## MoAlSi [P3212], (2-1-11) surface
ML-r²SCAN results
work function φ: 4.5 eV

## HfPt₃ in contact with Ga₂AsSb(110)
ML-r²SCAN results
interface energy per unit area: 0.9 J m-2

## (111) BaCaGaPt surface [Amm2, no. 38]
ML-r²SCAN results
work function φ: 2.6 eV

## ZnEuMgBi2 [Cmc21]
ML-r2SCAN+rVV10 results
estimated band gap Eg: 0.0 eV

## β-Ga₂O₃/β-Al₁.₂₅Ga₀.₇₅O₃ heterojunction, pseudomorphic on β-Al₀.₇₅In₀.₅Ga₀.₇₅O₃(010)
an ML model of a dielectric-dependent hybrid + spin-orbit coupling results
remark: this method failed a lab check
conduction band lineup (β-Al₁.₂₅Ga₀.₇₅O₃ measured from β-Ga₂O₃): 1.2 eV

## SnHo2S4 [Pnma]
ML-r²SCAN results
effective mass of electrons: 0.8 m_e

## NiSnO3 [R-3]
ML-GW (G₀W₀@HSE06) results
estimated band gap Eg: 3.7 eV

## baryte (barium sulfate), (110)-oriented surface
ML-r2SCAN+rVV10 results
surface energy per unit area: 0.6 J m-2

## Y on 3C-SiC(001)
ML-r²SCAN results
interface energy per unit area: 0.8 J m-2

## Au₂Mg₃O₁₄Sn₄ [C2/c, no. 15], Mgᵢ diffusion, ion charge: 2, path: the easiest
ML-HSE06 on a learned potential's paths results
barrier height for migration: 1.3 eV

## ZrSi2-type HfGe₂(021) deposited on orthorhombic Sb₂S₃(101)
ML-r2SCAN+rVV10 results
remark: this method failed a lab check
ideal work of separation (W_sep): 0.8 J m-2

## CaLa₂MgPt [Fmm2, no. 42]
ML-r²SCAN results
plasma energy: 2.6 eV

## Sc₅Si₃ in contact with β-Ga₂O₃(001)
ML-r2SCAN with HSE06 band edges results
remark: this method failed a lab check
Schottky barrier Φn: -0.1 eV

## cubic RbI(100) deposited on rutile IrO₂(101)
ML-r2SCAN+rVV10 results
remark: this method failed a lab check
ideal work of separation (W_sep): 0.7 J m-2

## ZrS₃ monolayer contacted by Ag(111)
ML-r2SCAN+rVV10 with HSE06 band edges results
remark: this method failed a lab check
Schottky barrier Φn: 0.0 eV

## CuF₂O₂Ra₂ [I4/mmm, no. 139]
ML-r2SCAN and HSE06 results
static relative permittivity: 12

## B₆CLiSi₂ [C2/m, no. 12]
ML-r²SCAN results
estimated band gap Eg: 1.6 eV

## crystalline Be₃Y/a-HfSiO₄ interface
ML-r²SCAN results
remark: a learned potential made the glass; this method failed a lab check
effective work function: 3.7 eV

## Co₆CrIr₂ [R3m, no. 160]
ML-r²SCAN results
plasma energy: 4.2 eV

## Zn2TiON2 [P21], (102) surface
ML-r²SCAN results
IP: 5.2 eV

## Au3Ca3CuSb2 [P-62m], (11-21) surface
ML-r²SCAN results
surface energy per unit area: 0.7 J m-2

## HfO₉Pb₃Zr₂ [P1̄, no. 2], temp. 300 K
ML-r²SCAN results
monoisotopic lattice thermal conductivity: 1.4 W m-1 K-1

## Au₃Zn in contact with ZnO(0001̄)
ML-r2SCAN with HSE06 band edges results
remark: this method failed a lab check
Schottky barrier Φn: 0.4 eV

## non-crystalline silicon calcium magnesium oxynitride (Si₀.₆₄Ca₀.₂₈Mg₀.₀₈O₁.₃₁₈N₀.₂₁₅)
ML-r2SCAN+rVV10 results
remark: a learned potential made the glass
Young's modulus (Y): 87 GPa